Neural-network predictions for possibly hypothetical materials:

Calculations on the Ru(0001) [P6$_3$/mmc]/MgO(100) [Fm$\bar{3}$m] interface, lattice match 2 with ML-r2SCAN+rVV10 (remark: this method failed a lab check) yield a work of separation (WoS) of 0.9 J m⁻².
With ML-r2SCAN+rVV10, we obtain for the Tm(0001) [P6$_3$/mmc]/LaSb(100) [Fm$\bar{3}$m] interface (remark: this method failed a lab check) a work of separation (WoS) of 1.7 J m⁻².
Calculations on P63mc InN(10-10) on P3221 SiO2(10-11), fit 2 with ML-r2SCAN+rVV10 (remark: this method failed a lab check) yield a work of separation (WoS) of 2.3 J m⁻².
With ML-r2SCAN+rVV10, we obtain for the AgScSe$_2$(10$\bar{1}$0) [P$\bar{3}$m1]/InGaAs$_2$(112) [P$\bar{4}$m2] [zincblende (110)] interface (remark: this method failed a lab check) a work of separation (WoS) of 0.9 J m⁻².
Calculations on the PrMg(100) [Pm$\bar{3}$m]/CoAl(100) [Pm$\bar{3}$m] interface, lattice match 2 with ML-r2SCAN+rVV10 (remark: this method failed a lab check) yield a work of separation (WoS) of 3.9 J m⁻².
With ML-r2SCAN+rVV10, we obtain for the Ba$_3$P$_4$(010) [Fdd2]/Sr$_2$NBr(10$\bar{1}$4) [R$\bar{3}$m] interface (remark: this method failed a lab check) a work of separation (WoS) of 0.6 J m⁻².
With ML-r2SCAN+rVV10, we obtain for the ZrSiO$_4$(110) [I4$_1$/amd]/Cs$_2$O(0001) [R$\bar{3}$m] interface (remark: this method failed a lab check) a work of separation (WoS) of 0.3 J m⁻².
With ML-r2SCAN+rVV10, we obtain for the Na(110) [Im$\bar{3}$m]/InP(110) [F$\bar{4}$3m] interface (remark: this method failed a lab check) a work of separation (WoS) of 1.0 J m⁻².
Calculations on the MgSiN$_2$(120) [Pna2$_1$]/Rb$_2$PtC$_2$(10$\bar{1}$0) [P$\bar{3}$m1] interface with ML-r2SCAN+rVV10 (remark: this method failed a lab check) yield a work of separation (WoS) of 0.6 J m⁻².
With ML-r2SCAN+rVV10, we obtain for the La$_2$SiO$_5$(100) [P2$_1$/c]/La$_{10}$Si$_8$O$_3$(10$\bar{1}$0) [P6/mmm] interface (remark: this method failed a lab check) a work of separation (WoS) of 1.3 J m⁻².
With ML-r2SCAN+rVV10, we obtain for I4/mmm Ca4Bi2O(001) on I41/a CaWO4(001), fit 2 (remark: this method failed a lab check) a work of separation (WoS) of 0.7 J m⁻².
Calculations on the TaTe$_4$(100) [P4/mcc]/YGe(001) [Cmcm] interface with ML-r2SCAN+rVV10 (remark: this method failed a lab check) yield a work of separation (WoS) of 1.1 J m⁻².
Calculations on the PbTiO$_3$(100) [P4mm]/GeTe(110) [Fm$\bar{3}$m] interface with ML-r2SCAN+rVV10 (remark: this method failed a lab check) yield a work of separation (WoS) of 0.5 J m⁻².
With ML-r2SCAN+rVV10, we obtain for Pnma PbCl2(001) on P213 CoSi(110) (remark: this method failed a lab check) a work of separation (WoS) of 0.6 J m⁻².
Calculations on the Li$_2$CeN$_2$(0001) [P$\bar{3}$m1]/Ca$_2$SnO$_4$(010) [Pbam] interface with ML-r2SCAN+rVV10 (remark: this method failed a lab check) yield a work of separation (WoS) of 1.6 J m⁻².
With ML-r2SCAN+rVV10, we obtain for R-3m B13C2(0001) on Fm-3m HfO2(111) (remark: this method failed a lab check) a work of separation (WoS) of 2.2 J m⁻².